Rough figures, taken from calculations and perturbed at random.

The segregation energy relative to the bulk that approximate HSE06 (Ansatz, unrelaxed) assigns to the arsenic interstitial at site 3 (2 Ti and 6 Si neighbours) in an amorphous Ti0.50Si0.50 contact layer on silicon (sample 6) is about 2.93 eV.
Approximate HSE06 + SOC puts the segregation energy relative to the bulk for substitutional Sn on Si site 1 (1 Ge and 3 Si neighbors) in layer 4 of the a-Ti0.33(Si,Ge)0.67/Si0.5Ge0.5 interface (sample 4) at 0.0 eV.
Applied to substitutional As on Si site 1 (4 Ti and 1 Si neighbors) in the film of the amorphous Ti0.50Si0.50/Si contact (sample 1), approximate r2SCAN (Ansatz, on VASP's structure, k points: 4) gives the segregation energy relative to the bulk as about -1.12 eV.
Next is substitutional P on Si site 11 (8 Ti and 1 Si neighbors) in the film of the amorphous Ti0.50Si0.50/Si contact (sample 14), where approximate HSE06 (Ansatz, unrelaxed) puts the segregation energy relative to the bulk at about -1.2 eV.
The approximate r2SCAN (VASP, relaxed, force limit: 0.01) result for the segregation energy relative to the bulk of a-Mo0.33Si0.67/Si interface model 3 with Sn_Si in plane 4 (site 1, 4 Si in the first shell) is about 0.02 eV.
For the segregation energy relative to the bulk of the P_Si defect coordinated to 2 Ti and 3 Si at site 2 in plane 2 of Si/a-Ti0.50Si0.50 junction sample 14, approximate r2SCAN (Ansatz, on VASP's structure) yields -0.4 eV.
For reference, the approximate HSE06 + SOC segregation energy relative to the bulk for a-Mo0.33Si0.67/Si interface model 1 with As_Si in plane 2 (site 2, 4 Si in the first shell) is -0.70 eV.
The approximate r2SCAN (VASP, relaxed) value of the segregation energy relative to the bulk for P for Si in plane 5 (site 1, with 4 Si as neighbours) at a contact of amorphous Ti0.50Si0.50 on Si, sample 3 is 0.13 eV.
With the approximate HSE06 + SOC functional, the segregation energy relative to the bulk for B for Si in plane 3 (site 2, with 4 Si as neighbours) at a contact of amorphous Ti0.50Si0.50 on Si, sample 10 works out to -0.53 eV.
Approximate r2SCAN (VASP, relaxed) | P for Ge in plane 2 (site 2, with 4 Ge as neighbours) at a contact of amorphous Ti0.50Ge0.50 on Ge, sample 1 | segregation energy relative to the bulk | -0.50 eV
